Predictions of a model fitted to DFT for known or invented materials.

CsNbCrTe4 (Pbcm) | ML-HSE06 hybrid DFT | predicted band gap 0.3 eV